Surrogate-model predictions

Task: estimate the ML-estimated HSE06 result for substitutional C on the Se sublattice next to interstitial W in bulk 2H-WSe2.
Answer: binding energy for C_Se(-1) + W_i(+2) → C_Se–W_i(+1) 1.83 eV

Task: estimate the ML-predicted HSE06 result for Zr substituting for Hf beside Be in place of one Hf atom in m-HfO2.
Answer: pair binding energy (Be_Hf(-2) + Zr_Hf(0) → Be_Hf–Zr_Hf(-2)) 0.12 eV

Task: estimate the surrogate HSE06 result for an interstitial Cl atom and an extra Co atom between lattice sites side by side in bixbyite In2O3 in Ia-3.
Answer: binding energy associated with Cl_i(+1) + Co_i(+2) → Cl_i–Co_i(+3) -0.53 eV

Q: What does ML-HSE06 give for Hf on Al's site next to Mo on Al's site in wurtzite AlN?
A: The binding energy for Hf_Al(+1) + Mo_Al(+2) → Hf_Al–Mo_Al(+3) is -0.95 eV.

Q: What does surrogate HSE06 give for the Y_Ga-F_i complex in wurtzite GaN in P63mc?
A: The fixed-charge binding energy (q = -1) is 0.76 eV.

Q: What does estimated HSE06 give for substitutional Hf on the Mg site paired with a vacancy on the Mg sublattice at nearest-neighbour distance in rock-salt MgO?
A: The reaction energy gain for Hf_Mg(+2) + v_Mg(-1) → Hf_Mg–v_Mg(+1) is 1.33 eV.

Task: estimate the estimated HSE06 result for the 1NN complex of interstitial C with one N atom in place of a host O atom in β-Ga2O3.
Answer: binding energy (positive if they attract) (N_O(0) + C_i(+1) → N_O–C_i(+1)) 2.16 eV

Task: estimate the ML-predicted HSE06 result for the nearest-neighbour configuration of the As-on-C substitution and the Ni interstitial in diamond.
Answer: binding energy, neutral complex from neutral partners 2.64 eV

Task: estimate the estimated HSE06 result for aluminum on the germanium site next to tellurium replacing a germanium atom in alpha-Ge.
Answer: binding energy for Al_Ge(-1) + Te_Ge(+2) → Al_Ge–Te_Ge(+1) 0.84 eV

Q: What does surrogate HSE06 give for C on Hf's site next to La on Zr's site in Hf0.5Zr0.5O2 in hafnia's polar orthorhombic form, with Hf and Zr in alternate (001) planes?
A: The binding energy of the pair in charge state 0 is 1.12 eV.

Q: What does ML-estimated HSE06 give for N on the O site beside a Be atom occupying a Zr site in monoclinic ZrO2 in P21/c?
A: The binding energy of the neutral pair is 3.33 eV.

Task: estimate the ML-predicted HSE06 result for As on In's site next to As on P's site in zinc-blende InP.
Answer: neutral binding energy 0.53 eV

Q: What does ML-predicted HSE06 give for Al on Ge's site next to Se on O's site in quartz-type GeO2?
A: The binding energy (Fermi level at the conduction band's bottom) is 0 eV.

Task: estimate the surrogate HSE06 result for hafnium replacing an aluminum atom next to a carbon atom at an interstitial site in α-Al2O3.
Answer: energy lowering upon pairing, Hf_Al(+1) + C_i(+1) → Hf_Al–C_i(+2) -0.01 eV

Task: estimate the ML-HSE06 result for the Be_Si-F_Si pair in 3C-SiC.
Answer: equilibrium binding energy at mid-gap 1.9 eV

Q: What does ML-predicted HSE06 give for C on O's site next to Ge on Si's site in hafnon, HfSiO4?
A: The binding energy (positive if they attract) (Fermi level at the valence band's top) is 0.06 eV.

Q: What does surrogate HSE06 give for one Ge atom in place of a host B atom adjacent to one C atom in place of a host B atom in zinc-blende BAs?
A: The binding energy when E_F lies at mid-gap is -0.36 eV.

Q: What does ML-estimated HSE06 give for O on As's site next to a vacancy of As in zinc-blende AlAs in F-43m?
A: The defect-pair binding energy for O_As(-1) + v_As(-1) → O_As–v_As(-2) is 0.6 eV.

Q: What does ML-estimated HSE06 give for one K atom in an interstitial position as a nearest neighbour of Te at a site normally held by O in alpha-quartz SiO2?
A: The binding energy (positive if they attract) (Te_O(0) + K_i(+1) → Te_O–K_i(+1)) is 0.36 eV.

Task: estimate the ML-predicted HSE06 result for the nearest-neighbour configuration of a single Cu interstitial and an extra Mn atom between lattice sites in cubic Y2O3 in Ia-3.
Answer: fixed-charge binding energy (q = +6) -1.69 eV

Q: What does ML-predicted HSE06 give for a complex of a V_N vacancy and an O interstitial in β-Si3N4 in P63/m?
A: The neutral complex dissociation energy is 3.62 eV.

Q: What does estimated HSE06 give for the Si_Sr-Cu_i complex in tetragonal SrTiO3?
A: The binding energy in the neutral charge state is 0.74 eV.

Q: What does ML-estimated HSE06 give for an interstitial Cl atom directly beside substitutional Si on the Ga site in zinc-blende GaAs?
A: The binding energy of the neutral pair is 1.26 eV.

Task: estimate the ML-estimated HSE06 result for interstitial Cr next to interstitial O in hexagonal La2O3.
Answer: energy released by the reaction Cr_i(-1) + O_i(-2) → Cr_i–O_i(-3) 0.2 eV